Neural-network predictions (not first-principles results):

NiSc$_{5}$Se$_{8}$ (space group F$\bar{4}$3m), for T = 300 K by ML-DFT (r2SCAN) => isotopically pure lattice thermal conductivity 2.90 W/(m K)